Estimates, from a fitted model

ML-estimated thermal conductivity κ [W/(m K)]:
SnCl4: 1.25
Ge5Se4S3: 1.88
NaGd4SbS8: 0.87
MgAs2Se6: 1.59
Ba2CaMgSc2F14: 1.88
RbGaPtO4: 3.25
EuCo4P2: 3.75
Sc0.91Yb0.09BO3 (No. 167): 14.2